Neural-network predictions for materials that may not exist:

Compound; Functional; Remark; Work per unit area to separate the interface without relaxation [J m-2]
Ga3Mn on amorphous Al2O3; ML-r²SCAN; a learned potential made the glass; 0.61
Re3Pt on amorphous Al2O3; ML-r²SCAN; a learned potential made the glass; 1.75
amorphous Al₂O₃ with a BaZr metal gate, interfacial oxygen 4.5 nm⁻²; ML-r²SCAN; a learned potential made the glass; 2.39
amorphous Al₂O₃ with a largely disordered IrPb metal gate, interfacial oxygen 4.5 nm⁻²; ML-r²SCAN; a learned potential made the glass; 1.62
amorphous HfO₂ with a Cu₃Co metal gate; ML-r²SCAN; a learned potential made the glass; 1.37
amorphous HfSiO₄ with a CrIr metal gate, interfacial oxygen 7 nm⁻²; ML-r²SCAN; a learned potential made the glass; 1.29
amorphous HfO₂ with a CoNi metal gate, interfacial oxygen 4.5 nm⁻²; ML-r²SCAN; a learned potential made the glass; 2.61
Mn3Sr on amorphous Al2O3; ML-r²SCAN; a learned potential made the glass; 1.99
NiPt on amorphous HfO2 with 4.5 O/nm² between them; ML-r²SCAN; a learned potential made the glass; 2.32
AlTa on amorphous ZrO2 with 7 O/nm² between them; ML-r²SCAN; a learned potential made the glass; 2.88
largely disordered CrHf on amorphous Al2O3; ML-r²SCAN; a learned potential made the glass; 4.17
amorphous SiO₂ with an Ir₃Ge metal gate; ML-r²SCAN; a learned potential made the glass; 0.32
amorphous ZrO₂ with a NiW metal gate; ML-r²SCAN; a learned potential made the glass; 2.56
amorphous ZrO₂ with an Os₃Pt metal gate; ML-r²SCAN; a learned potential made the glass; 2.03
amorphous ZrO₂ with a crystalline Tc₃Ti metal gate; ML-r²SCAN; a learned potential made the glass; 3.20
amorphous HfO₂ with a crystalline PtNi metal gate, interfacial oxygen 4.5 nm⁻²; ML-r²SCAN; a learned potential made the glass; 1.97
crystalline IrRu on amorphous Al2O3 with 2 O/nm² between them; ML-r²SCAN; a learned potential made the glass; 1.41
amorphous HfO₂ with a crystalline HfYN₂ metal gate; ML-r²SCAN; a learned potential made the glass; 2.49
amorphous HfSiO₄ with a ScTa metal gate; ML-r²SCAN; a learned potential made the glass; 3.14
crystalline Ni3Ag on amorphous ZrO2; ML-r²SCAN; a learned potential made the glass; 1.11
Ga3Ti on amorphous SiO2; ML-r²SCAN; a learned potential made the glass; 0.22
amorphous SiO₂ with a LaCa metal gate; ML-r²SCAN; a learned potential made the glass; 3.11
amorphous HfO₂ with a BaSi₃ metal gate; ML-r²SCAN; a learned potential made the glass; 1.60
crystalline Ta3Lu on amorphous Al2O3; ML-r²SCAN; a learned potential made the glass; 3.83